Estimates for ideal, clean interfaces

Q: What does surrogate r²SCAN+rVV10 give for Ni(001) on N-ended Ta2N(−12−11) (ε-Fe2N structure) (remark: this method has passed no lab check, and failed one on pairs that react)?
A: The work of separation W_sep is 4.21 J/m2.

Task: estimate the surrogate r²SCAN+rVV10 result for Pnma BaCu2S2(001) on Pnma BaI2(001).
Answer: work of separation W_sep 0.74 J/m2

Q: What does surrogate r²SCAN+rVV10 give for rhombohedral Ge4As2Te7(0001) on a monoclinic V2O5(001) substrate?
A: The work of separation W_sep is 0.39 J/m2.

Q: What does surrogate r²SCAN+rVV10 give for tetragonal CuAu(001) on a rhombohedral RbLaSe2(0001) substrate (remark: this method failed a lab check: work of separation)?
A: The work of separation W_sep is 0.34 J/m2.

Task: estimate the surrogate r²SCAN+rVV10 result for orthorhombic ZrGe2(010) on a cubic LaAlO3(100) substrate (remark: this method failed a lab check: work of separation).
Answer: work of separation W_sep 2.18 J/m2

Task: estimate the surrogate r²SCAN+rVV10 result for orthorhombic CuSe2(010) on a CsCl-type VTc(110) substrate.
Answer: work of separation W_sep 3.05 J/m2

Q: What does surrogate r²SCAN+rVV10 give for inverse perovskite Ti3InN(111) on a cubic GeTe(100) substrate (remark: this method failed a lab check: work of separation)?
A: The work of separation W_sep is 2.26 J/m2.

Q: What does surrogate r²SCAN+rVV10 give for P6222 TaGe2(0001) on Fm-3m TbN(100) (remark: this method failed a lab check: work of separation)?
A: The work of separation W_sep is 2.05 J/m2.

Task: estimate the surrogate r²SCAN+rVV10 result for body-centered cubic Na(111) on a cubic V3Sb(100) substrate.
Answer: work of separation W_sep 1.13 J/m2

Task: estimate the surrogate r²SCAN+rVV10 result for cubic Mo3Ga(111) on a cubic SrF2(111) substrate (remark: this method failed a lab check: work of separation).
Answer: work of separation W_sep 1.46 J/m2

Task: estimate the surrogate r²SCAN+rVV10 result for tetragonal Mo2N(100) on a cubic LaPt2(110) substrate.
Answer: work of separation W_sep 2.72 J/m2

Task: estimate the surrogate r²SCAN+rVV10 result for tetragonal CuAu(001) on a monoclinic Pb2O3(10-2) substrate (remark: this method failed a lab check: work of separation).
Answer: work of separation W_sep 2.07 J/m2

Q: What does surrogate r²SCAN+rVV10 give for F-43m LiAlSi(100) on P4/nmm LaOCl(001)?
A: The work of separation W_sep is 0.75 J/m2.

Q: What does surrogate r²SCAN+rVV10 give for cubic HfB12(100) on a rhombohedral Sb2Te3(0001) substrate (remark: this method failed a lab check: work of separation)?
A: The work of separation W_sep is 0.79 J/m2.

Q: What does surrogate r²SCAN+rVV10 give for Rh(001) on YVO4(110) (zircon structure) (remark: this method failed a lab check: a work of adhesion's change between two substrates)?
A: The work of separation W_sep is 1.32 J/m2.

Q: What does surrogate r²SCAN+rVV10 give for Pnma LaYO3(001) on F-43m CdS(110)?
A: The work of separation W_sep is 1.02 J/m2.

Task: estimate the surrogate r²SCAN+rVV10 result for orthorhombic Cr3C2(101) on a tetragonal ZnSiAs2(101) substrate (remark: this method failed a lab check: work of separation).
Answer: work of separation W_sep 2.13 J/m2

Task: estimate the surrogate r²SCAN+rVV10 result for hexagonal V2AlC(0001) on a B2 NdZn(100) substrate.
Answer: work of separation W_sep 3.5 J/m2

Task: estimate the surrogate r²SCAN+rVV10 result for cubic YMg(111) on a fcc Cu(100) substrate.
Answer: work of separation W_sep 2.42 J/m2

Task: estimate the surrogate r²SCAN+rVV10 result for trigonal Ge2As2Te5(0001) on a SiO2(100) (P4_12_12) substrate.
Answer: work of separation W_sep 0.83 J/m2

Q: What does surrogate r²SCAN+rVV10 give for trigonal Ag2F(10-10) on an orthorhombic LaYO3(100) substrate (remark: this method failed a lab check: work of separation)?
A: The work of separation W_sep is 1.72 J/m2.

Task: estimate the surrogate r²SCAN+rVV10 result for Im-3m V(110) on Fm-3m LiCl(100) (remark: this method failed a lab check: work of separation).
Answer: work of separation W_sep 0.54 J/m2

Task: estimate the surrogate r²SCAN+rVV10 result for P63/mmc K3Bi(10-10) on F-43m SiC(110).
Answer: work of separation W_sep 0.69 J/m2

Task: estimate the surrogate r²SCAN+rVV10 result for Fm-3m LaTe(100) on P-62m TaN(11-20).
Answer: work of separation W_sep 2.28 J/m2

Q: What does surrogate r²SCAN+rVV10 give for fcc Cu(100) on a B35 CoSn(10-10) substrate?
A: The work of separation W_sep is 3.02 J/m2.

Q: What does surrogate r²SCAN+rVV10 give for tetragonal CoSn2(110) on a TaN(10-10) (P-62m) substrate?
A: The work of separation W_sep is 2.4 J/m2.

Task: estimate the surrogate r²SCAN+rVV10 result for AlB2-type ThNi2(10-10) on a hexagonal NbB2(10-11) substrate.
Answer: work of separation W_sep 4.28 J/m2

Task: estimate the surrogate r²SCAN+rVV10 result for N-terminated Ta2N(11−21) covered by Pt3Sn(111) (remark: this method has passed no lab check, and failed one on pairs that react).
Answer: work of separation W_sep 2.26 J/m2

Task: estimate the surrogate r²SCAN+rVV10 result for hexagonal Tc(10-11) on a cubic FeCo(110) substrate.
Answer: work of separation W_sep 5.07 J/m2

Q: What does surrogate r²SCAN+rVV10 give for rhombohedral Pd20Te7(11-20) on a cubic BaF2(111) substrate (remark: this method failed a lab check: work of separation)?
A: The work of separation W_sep is 0.41 J/m2.

Q: What does surrogate r²SCAN+rVV10 give for Cu3Au-type HfIr3(100) on a hexagonal CuS(0001) substrate?
A: The work of separation W_sep is 3.25 J/m2.

Q: What does surrogate r²SCAN+rVV10 give for P6322 Ni3N(10-11) on Immm K2PtS2(011) (remark: this method failed a lab check: work of separation)?
A: The work of separation W_sep is 1.29 J/m2.